These calculated values have been blurred a little, so none is exact

approximate HSE predicts that the Al-H pair (Al_{Hf}–H_{i}) in monoclinic HfO2 (space group P2_1/c, monoclinic) has a complex binding energy for Al_{Hf}^- + H_{i}^+ -> (Al_{Hf}–H_{i})^0 (positive if bound) of 0.82 eV.
approximate HSE predicts that the B-S pair (B_{C}–S_{C}) in 4H-SiC (space group P6_3mc, hexagonal) has a complex binding energy for EF at the VBM (positive if bound) of 0.17 eV.